# Output of a DFT surrogate for real and hypothetical materials

Calculations on a cubic C(110)/BaZrN₂(001) stack with ML-r2SCAN+rVV10 with HSE06 band edges yield a valence band discontinuity ΔE_v (positive if higher in the film) of -1.56 eV.
With ML-r2SCAN+rVV10 with HSE06 band edges, we obtain for a NdSe₂(100)/RbSmSe₂(112̄0) stack (remark: 4f levels left out) a valence band discontinuity ΔE_v (positive if higher in the film) of 0.66 eV.
With ML-r2SCAN+rVV10 with HSE06 band edges, we obtain for a HgCdTe₂(100) [zincblende (110)]/rhombohedral Al₂O₃(011̄2) stack, coincidence cell 3 a valence band discontinuity ΔE_v (positive if higher in the film) of 3.30 eV.
With ML-r2SCAN+rVV10 with HSE06 band edges, we obtain for a LaYO₃(100)/AgCl(100) stack a valence band discontinuity ΔE_v (positive if higher in the film) of -0.38 eV.
Calculations on P-4m2 AlInAs2(112) [zincblende (110)] on Pca21 ZrO2(110) with ML-r2SCAN+rVV10 with HSE06 band edges yield a valence band discontinuity ΔE_v (positive if higher in the film) of 3.60 eV.
Calculations on a Sc₂O₃(100)/CaF₂(110) stack with ML-r2SCAN+rVV10 with HSE06 band edges yield a valence band discontinuity ΔE_v (positive if higher in the film) of 2.79 eV.
With ML-r2SCAN+rVV10 with HSE06 band edges, we obtain for a HgI₂(001)/SiGe(110) stack a valence band discontinuity ΔE_v (positive if higher in the film) of -1.06 eV.
Calculations on a VFeSb(110)/BaSe₃(100) stack with ML-r2SCAN+rVV10 with HSE06 band edges yield a valence band discontinuity ΔE_v (positive if higher in the film) of 0.34 eV.